Surrogate-model predictions

Task: estimate the surrogate r2SCAN+rVV10 result for cubic Na(110)/cubic PbF2(110) (remark: this method failed a lab check: work of separation).
Answer: interfacial work of separation 0.6 J m-2

Q: What does surrogate r2SCAN+rVV10 give for orthorhombic TiGe2(010)/cubic LaB6(111)?
A: The interfacial work of separation is 1.6 J m-2.

Q: What does surrogate r2SCAN+rVV10 give for CuPd(110) on Sc2O3(110) (remark: this method failed a lab check: a work of adhesion's change between two substrates)?
A: The interfacial work of separation is 1.2 J m-2.

Task: estimate the surrogate r2SCAN+rVV10 result for tetragonal V8N(100)/tetragonal Sn(100).
Answer: interfacial work of separation 3.2 J m-2